Approximate values from a learned model (not first-principles results).

- amorphous B38H37C25 at 1.297 g/cm³: ML-r²SCAN+rVV10 (remark: a learned potential made the glass) formation energy 0.10 eV/atom
- Ge$_{23}$Sb$_{23}$Te$_{24}$Se$_{30}$ glass: ML-r²SCAN+rVV10 (remark: a learned potential made the glass) formation energy -0.05 eV/atom
- 49ZnO·34SnO$_2$·17MgO glass: ML-r²SCAN+rVV10 (remark: a learned potential made the glass) formation energy -1.85 eV/atom
- amorphous B62N22Zr16: ML-DFT-r2SCAN (remark: a learned potential made the glass) formation energy -0.62 eV/atom
- 68.1In$_2$O$_3$·16.8GeO$_2$·15.1TiO$_2$ glass: ML-r²SCAN+rVV10 (remark: a learned potential made the glass) formation energy -1.93 eV/atom
- 71.8HfO$_2$·17.6Al$_2$O$_3$·10.6MgO glass: ML-r²SCAN+rVV10 (remark: a learned potential made the glass) formation energy -3.54 eV/atom
- amorphous W45Si55: ML-r²SCAN+rVV10 (remark: a learned potential made the glass) formation energy 0.07 eV/atom
- amorphous Si74P16Al10 oxide: ML-r²SCAN+rVV10 (remark: a learned potential made the glass) formation energy -2.87 eV/atom